Estimates, from a fitted model

# ML-estimated Young modulus [GPa]; ML-estimated volume per atom [Å³]
Nb10.5Co2.5 156, 16.6
Cr3.77Ge0.23N0.86 294, 11.1
CdLiO4V 93, 12.3
Lu3InO6 188, 13.7
Sn0.6Ge0.4O2 288, 10.9
H14N10PSTl3 20.6, 11.5
O7Tb2Zr2 231, 13.2
cubic H2Li (Fm-3m) 56, 7.8
BaH6In6N4 61, 15.9
Co2NbSe 154, 14.0
Ba0.7Sr0.3Si2 76, 26
Na2O6TeZr 211, 11.9
C3TiWZr 470, 11.1
VGe2 252, 14.9
Cd8Mg2S4SnTe8 37.9, 30
TiGeO4 262, 10.1
Zn3As0.9Sb0.1N 121, 15.1
Ag2La 46.9, 24
AlCoTa2 238, 15.4
Sc0.04La0.96 35.9, 37
C9Ge7HfTi15 282, 13.1
Fe3N1.026Ni0.054 177, 10.4
Sm1.7Ho0.3Zr2O7 222, 13.5
Al0.8Co6.004Fe0.316W0.88 275, 11.5
FO8Sc3Si2 205, 11.3
HfSbZr 136, 22
Yb1.65Al0.35Si2O7 188, 12.2